Crystal  Space group  Theory  Weiss constant θ [K]
Zr4Co3Ag  #6  ML-r2SCAN  -66
Mg3Zn15Si2Ni3Sn11  P21  ML-r2SCAN  23